Machine-learning estimates, not calculations

When Hf(0001)/IrSi(011) (MnP type) is calculated with estimated r2SCAN+rVV10 (remark: this method has passed no lab check, and failed one on pairs that react), the interfacial cleavage energy is 4.4 J/m^2.

When Pm-3n Mo3Ge(100) on Cmcm FeAl6(111) is calculated with estimated r2SCAN+rVV10, the work of separation (WoS) is 4.12 J/m^2.